Estimates for ideal, clean interfaces

surrogate r2SCAN+rVV10 run on β-Mo2N(100)/cubic Laves phase ZrW2(110) finished: work per unit area to separate the interface into two free surfaces = 4.3 J/m2
surrogate r2SCAN+rVV10 run on hexagonal WC(10-10)/cubic C(110) (remark: this method failed a lab check: work of separation) finished: work per unit area to separate the interface into two free surfaces = 3.7 J/m2
surrogate r2SCAN+rVV10 run on tetragonal Sn(100)/tetragonal Cu2CdSiTe4(001) (remark: this method failed a lab check: work of separation) finished: work per unit area to separate the interface into two free surfaces = 0.6 J/m2
surrogate r2SCAN+rVV10 run on Au(001) on MoN(0001) (δ-MoN structure) (remark: this method has passed no lab check, and failed one on pairs that react) finished: reversible work per unit area to separate the interface into two free surfaces = 1.9 J/m2
surrogate r2SCAN+rVV10 run on monoclinic TaSe3(001)/tetragonal ZrS(001) finished: work per unit area to separate the interface into two free surfaces = 0.6 J/m2
surrogate r2SCAN+rVV10 run on face-centered cubic Ag(100)/tetragonal Hf2Si(001) finished: work per unit area to separate the interface into two free surfaces = 3.3 J/m2
surrogate r2SCAN+rVV10 run on P63/mcm Ti5Si3(0001) on Im-3m K(100) finished: work per unit area to separate the interface into two free surfaces = 0.9 J/m2
surrogate r2SCAN+rVV10 run on rhenium diboride-structured ReB2(11−20)/Ce(111) interface (remark: this method has passed no lab check, and failed one on pairs that react) finished: reversible work per unit area to separate the interface into two free surfaces = 4.2 J/m2
surrogate r2SCAN+rVV10 run on Fm-3m TaC(100) on Pm-3m HfIr3(100) finished: work per unit area to separate the interface into two free surfaces = 4 J/m2
surrogate r2SCAN+rVV10 run on tetragonal SrAu2O4(110)/orthorhombic Al4CO4(110) finished: work per unit area to separate the interface into two free surfaces = 2 J/m2
surrogate r2SCAN+rVV10 run on rhombohedral LaCuO3(01-12)/chalcopyrite CaGeN2(001) (remark: this method failed a lab check: work of separation) finished: work per unit area to separate the interface into two free surfaces = 3.5 J/m2
surrogate r2SCAN+rVV10 run on pyrochlore Bi2Ir2O7(110)/tetragonal Hf3Ge2(110) finished: work per unit area to separate the interface into two free surfaces = 4.5 J/m2